Machine-learning estimates, not calculations

crystal; symmetry; system; functional; remark; result
bixbyite In2O3; -; one N atom in place of a host O atom adjacent to one Fe atom in place of a host In atom; ML-HSE06; -; binding energy in the neutral charge state 0.35 eV
InGaZnO4; P2/m; nearest-neighbor pair of an As atom occupying an In site and Al on the Zn site, an ordered alloy; ML-predicted HSE06; -; binding energy with the Fermi level at the conduction band's bottom 0.08 eV
ZB InP; -; yttrium on the indium site paired with an extra, interstitial lithium atom; ML-HSE06; -; binding energy for Y_In(0) + Li_i(+1) → Y_In–Li_i(+1) 0.06 eV
quartz (SiO2); P3221; nearest-neighbor pair of a H atom at an interstitial site and a vacant O site; ML-predicted HSE06; -; binding energy for v_O(0) + H_i(+1) → v_O–H_i(+1) 0.99 eV
hexagonal BN; -; one Cu atom in an interstitial position in the first coordination shell of one Ga atom in place of a host B atom; ML-predicted HSE06; shallow levels aren't counted; ε(+1/0) above the valence band maximum 3.22 eV
CdTe; -; B on the Cd site paired with a Cd vacancy, q = -1, zinc-blende; ML-r2SCAN; -; migration enthalpy 1.83 eV
monoclinic HfO2; -; single Si atom replacing Hf in the first coordination shell of an interstitial Na atom; ML-HSE06; shallow levels aren't counted; transition level for 0/-1 relative to the VBM 4.71 eV
rhombohedral LaAlO3; -; C in place of one La atom next to an extra, interstitial Al atom; ML-HSE06; shallow levels aren't counted; -2/-3 charge-state transition energy above the VBM 5.02 eV
tetragonal GeO2; -; nearest-neighbour pair of Ca at a site normally held by Ge and a single Sr atom replacing Ge; ML-estimated HSE06; -; energy released by the reaction Ca_Ge(0) + Sr_Ge(+1) → Ca_Ge–Sr_Ge(+1) 2 eV
cubic Sc2O3; -; Fe_i defect with one Si atom in place of a host Sc atom as its nearest neighbour; estimated HSE06; -; defect-pair binding energy for Si_Sc(+1) + Fe_i(+2) → Si_Sc–Fe_i(+3) 0.36 eV
α-Al2O3; -; Te_O substitutional defect in the first coordination shell of the Fe_Al substitutional defect; surrogate HSE06; -; binding energy (positive if they attract) (Fe_Al(0) + Te_O(+2) → Fe_Al–Te_O(+2)) 1.22 eV
periclase (MgO); -; C at a Mg site paired with substitutional Cl on the O sublattice; ML-HSE06; shallow levels aren't counted; energy of the +1/-1 transition above the valence band top 4.94 eV